Estimated by a model fitted to DFT

{"compound": "Pnma FeB(210) on P63/mmc Hf3Al3C5(0001)", "method": "estimated r2SCAN+rVV10", "work of separation [J/m²]": 2.89}
{"compound": "hexagonal tantalum disulfide (0001)/zinc-blende aluminum antimonide (111)B interface", "method": "estimated r2SCAN+rVV10", "remark": "this method failed a lab check: work of separation", "work of separation [J/m²]": 0.67}
{"compound": "gallium oxide (010) (β-gallia structure) covered by osmium(0001)", "method": "estimated r2SCAN+rVV10", "remark": "this method failed a lab check: a work of adhesion's change between two substrates", "work of separation [J/m²]": 2.17}
{"compound": "tetragonal CdZnTe2(100) [zincblende (110)]/perovskite yttrium scandate (100) interface", "method": "estimated r2SCAN+rVV10", "work of separation [J/m²]": 0.53}
{"compound": "orthorhombic AuSn4(010)/tetragonal iron palladium (101) interface", "method": "estimated r2SCAN+rVV10", "work of separation [J/m²]": 2.19}
{"compound": "rhombohedral diyttrium carbide (0001)/rhombohedral NaScO2(10-14) interface", "method": "estimated r2SCAN+rVV10", "remark": "this method failed a lab check: work of separation", "work of separation [J/m²]": 0.81}
{"compound": "P213 PtAl(110) on P-6m2 MoC(10-10)", "method": "estimated r2SCAN+rVV10", "work of separation [J/m²]": 3.21}
{"compound": "α-ThSiO4(100)/tetragonal zirconia(101) interface", "method": "estimated r2SCAN+rVV10", "work of separation [J/m²]": 1.8}
{"compound": "fluorite-type PtIn2(111)/cubic PdCu3(111) interface", "method": "estimated r2SCAN+rVV10", "work of separation [J/m²]": 2.24}
{"compound": "P63/mmc V2GaC(0001) on P63/mmc Sc2O2S(0001)", "method": "estimated r2SCAN+rVV10", "remark": "this method failed a lab check: work of separation", "work of separation [J/m²]": 1.89}
{"compound": "rhombohedral LiPb(01-12)/C15 YNi2(110) interface", "method": "estimated r2SCAN+rVV10", "work of separation [J/m²]": 2.02}
{"compound": "P63mc MoN(10-11) on Fm-3m VH2(111)", "method": "estimated r2SCAN+rVV10", "work of separation [J/m²]": 3.23}
{"compound": "Sb(0001) on B-ended ScB2(0001) (aluminium diboride structure)", "method": "estimated r2SCAN+rVV10", "remark": "this method has passed no lab check, and failed one on pairs that react", "work of separation [J/m²]": 1.44}
{"compound": "cubic TmAu(110)/rhombohedral LiPb(11-20) interface", "method": "estimated r2SCAN+rVV10", "work of separation [J/m²]": 1.71}
{"compound": "1T-PtTe2(0001)/trigonal strontium metaantimonate (11-20) interface", "method": "estimated r2SCAN+rVV10", "remark": "this method failed a lab check: work of separation", "work of separation [J/m²]": 0.43}
{"compound": "B-terminated yttrium diboride (0001) (aluminium diboride type) covered by cobalt(0001)", "method": "estimated r2SCAN+rVV10", "remark": "this method has passed no lab check, and failed one on pairs that react", "work of separation [J/m²]": 5.61}
{"compound": "tetragonal ditantalum silicide (211)/zinc-blende aluminum antimonide (100) interface", "method": "estimated r2SCAN+rVV10", "remark": "this method failed a lab check: work of separation", "work of separation [J/m²]": 2.26}
{"compound": "fcc rhodium(111)/cubic MgAu(110) interface", "method": "estimated r2SCAN+rVV10", "work of separation [J/m²]": 3.15}
{"compound": "sodium chloride (001) (rock salt type) covered by zinc(0001)", "method": "estimated r2SCAN+rVV10", "remark": "this method failed a lab check: a work of adhesion's change between two substrates", "work of separation [J/m²]": 0.28}
{"compound": "P63/mmc AlTi4N3(0001) on P6222 TaGe2(0001)", "method": "estimated r2SCAN+rVV10", "work of separation [J/m²]": 5.46}
{"compound": "tetragonal Hf2Ge(101)/hexagonal nickel antimonide (10-10) interface", "method": "estimated r2SCAN+rVV10", "work of separation [J/m²]": 2.55}
{"compound": "L12 NbRh3(100)/cubic cobalt monosilicide (100) interface", "method": "estimated r2SCAN+rVV10", "work of separation [J/m²]": 4.4}
{"compound": "hexagonal dihafnium sulfide (0001)/loellingite iron diarsenide (010) interface", "method": "estimated r2SCAN+rVV10", "remark": "this method failed a lab check: work of separation", "work of separation [J/m²]": 3.31}
{"compound": "tetragonal TiAlN2(001) [rock salt (100)]/tetragonal CoPt(001) interface", "method": "estimated r2SCAN+rVV10", "work of separation [J/m²]": 3.13}
{"compound": "body-centered tetragonal indium(101)/perovskite calcium stannate (010) interface", "method": "estimated r2SCAN+rVV10", "remark": "this method failed a lab check: work of separation", "work of separation [J/m²]": 1.14}
{"compound": "Pm-3m MgAu(110) on P6222 NbSi2(10-10)", "method": "estimated r2SCAN+rVV10", "work of separation [J/m²]": 2.16}
{"compound": "NiAl(110) on La2SiO5(100) (X1 oxyorthosilicate structure)", "method": "estimated r2SCAN+rVV10", "remark": "this method failed a lab check: a work of adhesion's change between two substrates", "work of separation [J/m²]": 0.96}
{"compound": "trigonal Co2AlSi2(11-20)/cubic copper(I) chloride (110) interface", "method": "estimated r2SCAN+rVV10", "remark": "this method failed a lab check: work of separation", "work of separation [J/m²]": 1.11}
{"compound": "α-V2C(010)/paraelectric barium aluminate (0001) interface", "method": "estimated r2SCAN+rVV10", "remark": "this method failed a lab check: work of separation", "work of separation [J/m²]": 2.48}
{"compound": "orthorhombic zirconium digermanide (010)/orthorhombic Pd7Se4(100) interface", "method": "estimated r2SCAN+rVV10", "work of separation [J/m²]": 2.87}
{"compound": "rhombohedral cadmium chloride (0001)/trigonal AgScSe2(10-10) interface", "method": "estimated r2SCAN+rVV10", "work of separation [J/m²]": 0.2}
{"compound": "hexagonal YGa2(10-11)/tetragonal molybdenum disilicide (101) interface", "method": "estimated r2SCAN+rVV10", "work of separation [J/m²]": 2.39}